1. HfO2–crystalline V3Ta interface: ML-r²SCAN (remark: a learned potential made the glass) unrelaxed work of separation 3.71 J/m²
2. ZrO2–crystalline Pd3Zr interface: ML-r²SCAN (remark: a learned potential made the glass) unrelaxed work of separation 3.08 J/m²
3. largely disordered MgSr on amorphous HfSiO4 with 7 O/nm² between them: ML-r²SCAN (remark: a learned potential made the glass) unrelaxed work of separation 2.56 J/m²
4. ZrO2–Y3Sb interface: ML-r²SCAN (remark: a learned potential made the glass) unrelaxed work of separation 3.93 J/m²
5. crystalline Mo3Sc on amorphous ZrO2: ML-r²SCAN (remark: a learned potential made the glass) unrelaxed work of separation 3.90 J/m²
6. ZrO2–largely disordered MgSr interface, interfacial oxygen 2 nm⁻²: ML-r²SCAN (remark: a learned potential made the glass) unrelaxed work of separation 3.47 J/m²
7. HfO2–Ni3Ru interface, interfacial oxygen 7 nm⁻²: ML-r²SCAN (remark: a learned potential made the glass) unrelaxed work of separation 2.44 J/m²
8. HfSiO4–crystalline IrPt interface, interfacial oxygen 4.5 nm⁻²: ML-r²SCAN (remark: a learned potential made the glass) unrelaxed work of separation 0.97 J/m²
9. Al2O3–crystalline TaAlN2 interface: ML-r²SCAN (remark: a learned potential made the glass) unrelaxed work of separation 2.26 J/m²
10. HfO2–crystalline IrZn interface: ML-r²SCAN (remark: a learned potential made the glass) unrelaxed work of separation 1.51 J/m²
11. HfO2–crystalline NbGaC2 interface: ML-r²SCAN (remark: a learned potential made the glass) unrelaxed work of separation 1.87 J/m²
12. ZrO2–AgIn interface: ML-r²SCAN (remark: a learned potential made the glass) unrelaxed work of separation 0.44 J/m²
13. Al2O3–LuTa interface: ML-r²SCAN (remark: a learned potential made the glass) unrelaxed work of separation 3.59 J/m²
14. HfSiO4–CrNb interface: ML-r²SCAN (remark: a learned potential made the glass) unrelaxed work of separation 1.96 J/m²
15. crystalline W3Ru on amorphous HfSiO4 with 4.5 O/nm² between them: ML-r²SCAN (remark: a learned potential made the glass) unrelaxed work of separation 1.55 J/m²
16. HfO2–crystalline TaCaN2 interface: ML-r²SCAN (remark: a learned potential made the glass) unrelaxed work of separation 2.46 J/m²
17. HfO2–Zr3Ru interface: ML-r²SCAN (remark: a learned potential made the glass) unrelaxed work of separation 3.46 J/m²
18. Ag3Tc on amorphous ZrO2: ML-r²SCAN (remark: a learned potential made the glass) unrelaxed work of separation 0.60 J/m²
19. crystalline W3HfC4 on amorphous ZrO2 with 4.5 O/nm² between them: ML-r²SCAN (remark: a learned potential made the glass) unrelaxed work of separation 3.46 J/m²
20. SiO2–W3Au interface: ML-r²SCAN (remark: a learned potential made the glass) unrelaxed work of separation 0.72 J/m²
21. Al2O3–Nb3Cu interface: ML-r²SCAN (remark: a learned potential made the glass) unrelaxed work of separation 2.15 J/m²
22. HfO2–Re3Pb interface: ML-r²SCAN (remark: a learned potential made the glass) unrelaxed work of separation 0.24 J/m²
23. crystalline Au3Os on amorphous ZrO2: ML-r²SCAN (remark: a learned potential made the glass) unrelaxed work of separation 1.04 J/m²
24. ZrO2–crystalline HfTaC2 interface, interfacial oxygen 7 nm⁻²: ML-r²SCAN (remark: a learned potential made the glass) unrelaxed work of separation 3.09 J/m²
25. Sb3Hf on amorphous HfSiO4: ML-r²SCAN (remark: a learned potential made the glass) unrelaxed work of separation 0.44 J/m²
26. Pt3Ru on amorphous HfO2: ML-r²SCAN (remark: a learned potential made the glass) unrelaxed work of separation 1.64 J/m²
27. crystalline VWC2 on amorphous ZrO2: ML-r²SCAN (remark: a learned potential made the glass) unrelaxed work of separation 1.43 J/m²
28. ZrO2–crystalline Pt3W interface: ML-r²SCAN (remark: a learned potential made the glass) unrelaxed work of separation 2.52 J/m²
29. ZrO2–PtZn interface: ML-r²SCAN (remark: a learned potential made the glass) unrelaxed work of separation 1.41 J/m²
30. ZrO2–Ni3In interface: ML-r²SCAN (remark: a learned potential made the glass) unrelaxed work of separation 0.98 J/m²
31. ZrO2–largely disordered AuTi interface, interfacial oxygen 7 nm⁻²: ML-r²SCAN (remark: a learned potential made the glass) unrelaxed work of separation 3.94 J/m²
32. HfSiO4–crystalline ZrAlC2 interface, interfacial oxygen 2 nm⁻²: ML-r²SCAN (remark: a learned potential made the glass) unrelaxed work of separation 2.32 J/m²